Task: estimate the ML-r2SCAN meta-GGA result for the (101) surface of YbRhIn5 (P4/mmm).
Answer: work function φ 3.55 eV

Task: estimate the ML-r2SCAN meta-GGA result for the (10-12) surface of CaMgTi4 (P6/mmm).
Answer: work function φ 3.37 eV